{"compound": "B6Ca3Fe12Ni8", "space_group": "Fm-3m", "system": "(111) facet", "method": "ML-r2SCAN", "work function [eV]": 3.45}
{"compound": "Sr2Ba2Al", "space_group": "Immm", "system": "(310) surface", "method": "ML-r2SCAN", "work function [eV]": 2.41}
{"compound": "C4Nb6Sn", "space_group": "R3m", "system": "(01-12) facet", "method": "ML-r2SCAN", "work function [eV]": 3.79}
{"compound": "As2Co4Y", "space_group": "P42/mnm", "system": "(111) facet", "method": "ML-r2SCAN", "work function [eV]": 3.99}
{"compound": "YbPt", "space_group": "Pm-3m", "system": "(100) surface", "method": "ML-r2SCAN", "work function [eV]": 4.31}
{"compound": "CTiZr", "space_group": "Pmmn", "system": "(010) facet", "method": "ML-r2SCAN", "work function [eV]": 3.47}
{"compound": "O4PdRu", "space_group": "Cmmm", "system": "(131) facet", "method": "ML-r2SCAN", "work function [eV]": 6.11}
{"compound": "Ag12Au4K2Mg15Zr3", "space_group": "I4/mmm", "system": "(103) facet", "method": "ML-r2SCAN", "work function [eV]": 3.35}
{"compound": "HfP4Si2", "space_group": "R-3m", "system": "(01-12) facet", "method": "ML-r2SCAN+rVV10", "work function [eV]": 5.18}
{"compound": "CeRh", "space_group": "Pm-3m", "system": "(210) facet", "method": "ML-r2SCAN", "work function [eV]": 2.89}
{"compound": "In5Sb3", "space_group": "I4/mcm", "system": "(100) surface", "method": "ML-r2SCAN+rVV10", "work function [eV]": 4.29}
{"compound": "La6O2Sn3", "space_group": "I4/mmm", "system": "(001) facet", "method": "ML-r2SCAN", "work function [eV]": 2.69}